Neural-network predictions for real and hypothetical materials (not first-principles results):

Crystal, Symmetry, Functional, Incompressibility [GPa]
La5Y4ZrSc3Pt2, P4mm, ML-DFT (r2SCAN), 44.7